- orthorhombic MnCoGe, neutral vacant cobalt site, cobalt chemical potential at its upper limit: ML-DFT (r2SCAN) net moment change -0.81 μB
- Sc3AlN in Pm-3m, neutral Sc vacancy, Sc-rich: ML-DFT (r2SCAN) net moment change 0.01 μB
- Sr<sub>3</sub>Zn<sub>2</sub>InPt<sub>2</sub>O<sub>12</sub> in No. 30, neutral vacant oxygen site, oxygen chemical potential at its upper limit: ML-DFT (r2SCAN) net moment change -0.11 μB
- ScLaIrPd in No. 216, neutral vacant palladium site, palladium chemical potential at its upper limit: ML-DFT (r2SCAN) net moment change 0.00 μB
- MnVS<sub>4</sub> in No. 62, neutral vacant manganese site, manganese chemical potential at its upper limit: ML-r²SCAN+U net moment change -5.30 μB
- La<sub>2</sub>MnNi<sub>3</sub>Ge<sub>4</sub> in No. 115, neutral vacant lanthanum site, lanthanum chemical potential at its upper limit: ML-DFT (r2SCAN) net moment change 0.03 μB
- NiV<sub>7</sub> in No. 150, neutral vacant nickel site, nickel chemical potential at its upper limit: ML-DFT (r2SCAN) net moment change 0.00 μB
- V<sub>4</sub>BC<sub>2</sub> in No. 63, neutral vacant carbon site, carbon chemical potential at its upper limit: ML-DFT (r2SCAN) net moment change 0.01 μB
- Mn<sub>3</sub>Co<sub>4</sub>Sb<sub>4</sub>Rh<sub>9</sub> in No. 59, neutral vacant antimony site, antimony chemical potential at its upper limit: ML-DFT (r2SCAN) net moment change -0.52 μB
- MgRh<sub>5</sub>As in No. 123, neutral vacant magnesium site, magnesium chemical potential at its upper limit: ML-DFT (r2SCAN) net moment change 0.02 μB
- cementite-type Co<sub>3</sub>C, neutral vacant carbon site, carbon chemical potential at its upper limit: ML-DFT (r2SCAN) net moment change 2.20 μB
- WCoSi in Pnma, neutral Co vacancy, Co-rich: ML-DFT (r2SCAN) net moment change -0.45 μB
- Sr<sub>2</sub>Bi<sub>2</sub>Sc<sub>2</sub>OF<sub>2</sub> in No. 139, neutral vacant fluorine site, fluorine chemical potential at its upper limit: ML-DFT (r2SCAN) net moment change 0.52 μB
- LuCoGa in P-62c, neutral Lu vacancy, Lu-rich: ML-DFT (r2SCAN) net moment change 1.02 μB
- Ca<sub>2</sub>ScIrO<sub>6</sub> in No. 14, neutral vacant oxygen site, oxygen chemical potential at its upper limit: ML-DFT (r2SCAN) net moment change -0.01 μB
- Ta<sub>6</sub>NiGa<sub>2</sub> in No. 189, neutral vacant tantalum site, tantalum chemical potential at its upper limit: ML-DFT (r2SCAN) net moment change 0.00 μB
- Ca<sub>2</sub>Ir<sub>2</sub>Sb in No. 15, neutral vacant iridium site, iridium chemical potential at its upper limit: ML-DFT (r2SCAN) net moment change 0.00 μB
- In<sub>4</sub>Te<sub>3</sub>S<sub>3</sub> in No. 26, neutral vacant tellurium site, tellurium chemical potential at its upper limit: ML-r²SCAN+rVV10 net moment change 0.00 μB
- ScAl3 in I4/mmm, neutral Sc vacancy, Sc-rich: ML-DFT (r2SCAN) net moment change 0.00 μB
- Ba<sub>3</sub>Nb<sub>4</sub>CuO<sub>14</sub> in No. 162, neutral vacant niobium site, niobium chemical potential at its upper limit: ML-DFT (r2SCAN) net moment change 1.02 μB
- YCo7 in Fm-3m, neutral Y vacancy, Y-rich: ML-DFT (r2SCAN) net moment change 2.17 μB
- IrBiSe in P213, neutral Se vacancy, Se-rich: ML-DFT (r2SCAN) net moment change 0.00 μB
- RaO in No. 194, neutral vacant oxygen site, oxygen chemical potential at its upper limit: ML-DFT (r2SCAN) net moment change 0.00 μB
- AgMgNbO<sub>4</sub> in No. 62, neutral vacant niobium site, niobium chemical potential at its upper limit: ML-DFT (r2SCAN) net moment change 1.49 μB